Predictions of a model fitted to DFT for known or invented materials (not first-principles results):

1. SrZnRhO4 [Imma]: ML-r2SCAN free-carrier plasma frequency 0.71 eV
2. amorphous In84Sn10Si6 oxide: ML-r2SCAN+rVV10 (remark: a learned potential made the glass) modulus of elasticity in tension 108 GPa